Estimated by a model fitted to DFT

| formula | method | remark | separation work [J m⁻²] |
|---|---|---|---|
| molybdenum disilicide (101) (I4/mmm)/titanium disilicide (001) (Fddd) interface | estimated r2SCAN+rVV10 | - | 3.18 |
| Pm-3m ZrRu(100) on P4/mmm MnIr(112) | estimated r2SCAN+rVV10 | - | 4.55 |
| cobalt distannide (110) (I4/mcm)/HfW₂(110) (Fd3̄m) interface | estimated r2SCAN+rVV10 | - | 4.14 |
| TiRe(110) (Pm3̄m)/Ba₅Sb₄(201) (Cmce) interface | estimated r2SCAN+rVV10 | this method failed a lab check: work of separation | 2.17 |
| Pm-3m NbIr3(100) on P63/mmc PdTe(10-10) | estimated r2SCAN+rVV10 | - | 3.15 |
| Pt₃Ge₂(001) (Pnma)/cesium hexachlorostannate (111) (Fm3̄m) interface | estimated r2SCAN+rVV10 | this method failed a lab check: work of separation | 0.3 |
| R-3c PrAlO3(11-20) on Fm-3m HgF2(110) | estimated r2SCAN+rVV10 | - | 2.89 |
| I41md NbAs(001) on P6222 NbGe2(0001) | estimated r2SCAN+rVV10 | - | 4.48 |
| nickel(111) (Fm3̄m)/tantalum disulfide (0001) (P6₃/mmc) interface | estimated r2SCAN+rVV10 | - | 2.05 |
| diplatinum silicide (101) (I4/mmm)/thorium monophosphide (100) (Fm3̄m) interface | estimated r2SCAN+rVV10 | - | 2.29 |
| Cmcm ZrSi2(010) on P42/mnm MgF2(100) | estimated r2SCAN+rVV10 | this method failed a lab check: work of separation | 0.71 |
| ruthenium(0001) (P6₃/mmc)/Bi₃Se₄(0001) (R3̄m) interface | estimated r2SCAN+rVV10 | - | 2.35 |